formula; symmetry; case; theory; remark; result
Pb(111) coating on Li2SiO3(100); -; -; ML-r2SCAN+rVV10 with HSE06 band edges; -; electron barrier 3.55 eV
CoBiF5; C2/c; -; ML-r2SCAN+U+rVV10; without LO-TO splitting; top optical phonon 511 cm⁻¹
interface of NaNbO3 with BaHf0.5Sn0.5O3, coherently strained to (001)-oriented SrHfO3; -; -; an ML model of a dielectric-dependent hybrid + spin-orbit coupling; this method failed a lab check; electron barrier from the first layer into the second 3.14 eV
barium selenate (BaSeO4); I4_1/amd; (3 1 0) facet; ML-r²SCAN; -; surface energy 0.37 J/m²
GaSiAsSe; P3m1; (11-20) surface; ML-r2SCAN+rVV10; -; surface energy 1.09 J/m²
ThLa3N4 (1 1 1) surface; Pm-3m; -; ML-RPBE; -; adsorption energy of CO by RPBE -1.43 eV
TiCa2O4; Pnma; F_O; ML-HSE; further charges may be stable; transition level above valence band (+1/0) 4.45 eV
B0.49Hf0.33La0.18 glass; -; -; ML-r²SCAN; a learned potential made the glass; density 8.99 g/cm³
amorphous As19Te73Se8; -; -; ML-r2SCAN+rVV10; a learned potential made the glass; density 5.49 g/cm³
YGd3Na4K4F20; P-1; -; ML-HSE; -; estimated band gap 8.84 eV
Mn5Sn3; P63/mcm; (0001) surface; an ML model of the study of adsorption in HSE06+D4 (starting from r2SCAN's structures); -; adsorption energy of H by HSE06+D4 -0.58 eV
AlIn2P3; Imm2; -; ML-HSE; -; estimated band gap 2.15 eV
a-Hf0.7Ga0.3O1.85 deposited on single-layer MoSe2; -; -; ML-r2SCAN with hybrid band edges; "a learned potential made the glass; this method failed a lab check"; electron barrier 1.50 eV
Sn2CoGaS5; Cmc21; -; ML-r²SCAN; -; bulk modulus 31.2 GPa
iridium (Ir); Fm-3m; isolated Ti solute atom; ML-r²SCAN; -; heat of solution from its element -2.86 eV
NiSnTe; Pca21; -; ML-r²SCAN; without LO-TO splitting; top optical phonon 213 cm⁻¹
Mg4GaTlAg2; Cc; -; ML-r²SCAN; -; estimated band gap 0.00 eV
WPd3 (0 1 0) surface; Cmme; -; ML-r²SCAN; -; surface energy 1.74 J/m²
AgCd2GaSe4; I-42m; Ni on Cd's site, in the growth that favours it most; ML-r2SCAN+rVV10 with HSE06 band edges; further charges may be stable; formation energy with Fermi level in mid gap 0.58 eV
amorphous Si67La25Sc8 oxynitride with 39% N; -; -; an ML model of a learned potential; -; density 3.92 g/cm³
ScP2 (0 0 1) surface; P2_1/c; from the bulk band edges; ML-HSE; -; ionization potential 4.93 eV
Nb2CuSr3O9 (1 0 -1) surface; C2/m; from the bulk band edges; ML-HSE; -; ionization potential 6.66 eV
Re(0001) coating on CeO2(110); -; -; ML-r2SCAN+rVV10; this method failed a lab check; work of separation 1.93 J/m²
Sr3NiZr2; Cm; -; ML-r²SCAN; -; resistivity at 300 K 84 μΩ cm
OsTl2O5; P6_3/m; -; ML-r²SCAN; -; electronic permittivity 4.92
interface of Pb with GaAs0.5625P0.4375, coherently strained to (001)-oriented GaAs0.9375Sb0.0625; -; -; ML-HSE06 + spin-orbit coupling; this method failed a lab check; hole barrier from the first layer into the second 0.65 eV
film of Co2Si on Si(001), with interfacial Pt; -; -; ML-r2SCAN with HSE06 band edges; this method failed a lab check; electron barrier 0.71 eV
Ce(001) coating on SrMoO4(112); -; -; ML-r2SCAN+rVV10 with HSE06 band edges; -; electron barrier 0.55 eV
GaMnS2; I-42d; temperature: 300; ML-r2SCAN+rVV10; -; mean lattice thermal conductivity with one isotope of each element at 300 K by the Boltzmann equation in r2SCAN 11.2 W/(m K)
Zn(0001)/single-layer α-In2Se3 (tetrahedral In down) junction; -; -; ML-r2SCAN+rVV10; -; unrelaxed work of separation 0.33 J/m²
Zn2Au4Y3; Amm2; V_Y^{0}, Y-rich limit; ML-r2SCAN+rVV10; -; defect formation energy 3.11 eV
triiron aluminide (Fe3Al); Fm-3m; (3 3 1) facet; an ML model of the study of adsorption in HSE06 (starting from r2SCAN's structures); -; adsorption energy of H by HSE06 -0.77 eV